Neural-network predictions for possibly hypothetical materials (not first-principles results):

[ML-r2SCAN] Zr11Ga3N4 [P-62m, no. 189]: Pugh's ductility index (B/G) = 1.73
[ML-r2SCAN shifted to the HSE06 gap] Hf3TiO8 [P-1, no. 2]: absorption threshold for vertical transitions at α = 10 μm⁻¹ = 5.02 eV
[ML-r2SCAN+rVV10] trigonal Si3N4 (10-10) deposited on SrCN2 (11-20): closest atomic contact across the interface = 1.75 Å
[ML-HSE06 + SOC] interface of In0.75Ga0.25As with In0.5Al0.5As on a (001) GaSb substrate: estimated band gap of the second layer = 0.95 eV